Estimates for ideal, clean interfaces

ML-r2SCAN+rVV10 gives a Ta₅Ge₃(110) [I4/mcm]/HfSiS(001) [P4/nmm] junction a work of separation of 2.02 J m⁻².
ML-r2SCAN+rVV10 predicts that a Mo₃Ga(100) [Pm3̄n]/potassium iodide (100) [Fm3̄m] junction (remark: this method failed a lab check: work of separation) has a work of separation of 0.89 J m⁻².